| Formula | Symmetry | Method | me* (∥ ab) [m_e] |
|---|---|---|---|
| manganese(II) chloride | P3̄m1, trigonal | ML-r2SCAN+U+rVV10 | 1.5 |